Rough figures, taken from calculations and perturbed at random.

For Si incorporated on the Y sublattice neighboring Ge incorporated on the Y sublattice in C-type O3Y2, the approximate DFT (r2SCAN) complex binding energy ((Ge_Y–Si_Y)^+3 from Ge_Y^+1 + Si_Y^+2, positive = bound) is about 0.1 eV.
Turning to H at an interstitial site neighboring F incorporated on the O sublattice in ferroelectric orthorhombic HfO2, the approximate hybrid DFT (HSE06) metastable (+2/+1) charge transition level above the VBM amounts to 6.2 eV.
Within the approximate r2SCAN+rVV10 approximation, the work of separation W_sep for Mo (110) bonded to Ru-terminated RuSi (111) takes the value about 4.51 J/m².
We report the approximate r2SCAN (VASP, relaxed) energy change on segregation from the bulk for an amorphous Zr0.50Si0.50 contact on Si (sample 2) with P at void site 2 of the film, next to 3 Zr and 3 Si atoms as -1.33 eV.
Here the (+4/+2) charge transition level above the VBM for F on O's site next to N on O's site in MgO (Fm-3m) (remark: F_O–N_O(+4) may not be converged) is given by approximate PBE0 as about 0.83 eV.
Question: For the Ru (10-11) grain boundary with O segregated to interstitial sites 1 and 2, what is the energy of segregation per defect in approximate r2SCAN (VASP, on a learned potential's structure, cutoff ev: 450, grain ang: 14, mesh ang: 32, relaxed ang: 9, semicore: True)? Answer: about -2.04 eV.
For a system consisting of Li at an interstitial site neighboring substitutional C in diamond cubic Si (Fd-3m), the approximate hybrid DFT (HSE06) complex binding energy (neutral defects, positive = bound) is -0.4 eV.
